rhombohedral Zr₂Ta₂Ni₂Se₁₁ in R3̄m; ML-r²SCAN+rVV10; plasma frequency: 1.16 eV